Estimated by a model fitted to DFT

Crystal	System	Functional	Result
polar orthorhombic HfO2	complex of phosphorus on the oxygen site and substitutional silicon on the hafnium sublattice	surrogate HSE06	binding energy (positive if they attract) (P_O(+1) + Si_Hf(0) → P_O–Si_Hf(+1)) 2.1 eV
SiC	Cl on the Si site paired with a Si vacancy in the -2 charge state, 4H	ML-estimated r2SCAN	migration barrier 4.45 eV
Al2O3	F(i) in charge state +1, θ-phase	estimated HSE06	rate-limiting migration barrier 1.9 eV